Neural-network predictions for known or invented materials (not first-principles results)

| Compound | Symmetry | Functional | Predicted electronic band gap [eV] |
|---|---|---|---|
| Al2 Pd4 Sb1 Zn1 | R-3m, #166 | ML-r2SCAN | 0.00 |
| V3(PO4)2 | Imm2 | ML-TASK | 2.31 |